# Approximate values from a learned model for possibly hypothetical materials (not first-principles results)

According to ML-r²SCAN+rVV10, CsSr3Cr8Pd4 (space group #174) has a sunlight absorbed by an opaque piece of 52 %.

According to ML-r2SCAN, Zr3Mn3W10 (space group C2/m) has a sunlight absorbed by an opaque piece of 39 %.

According to ML-r2SCAN, AgAu4Zn4 (space group #87) has a sunlight absorbed by an opaque piece of 19 %.

According to ML-r2SCAN, Ca2Mn6Zn4Ga8Pd (space group #12) has a sunlight absorbed by an opaque piece of 38 %.

At the ML-r2SCAN level, Y2CuSnGe (space group #59) shows a sunlight absorbed by an opaque piece of 48 %.

At the ML-r2SCAN level, HfZr2TaN (space group #123) shows a sunlight absorbed by an opaque piece of 42 %.

At the ML-r2SCAN level, BaSrLa2In (space group #123) shows a sunlight absorbed by an opaque piece of 42 %.

At the ML-r2SCAN level, USGe (space group #62) shows a sunlight absorbed by an opaque piece of 56 %.

At the ML-r2SCAN level, Sc4PtAl (space group #216) shows a sunlight absorbed by an opaque piece of 45 %.

At the ML-r2SCAN level, LiZn (space group #141) shows a sunlight absorbed by an opaque piece of 19 %.

According to ML-r2SCAN, NiIr2Sn3 (space group #187) has a sunlight absorbed by an opaque piece of 40 %.

According to ML-r2SCAN, Zn3In3GaAu5 (space group #2) has a sunlight absorbed by an opaque piece of 21 %.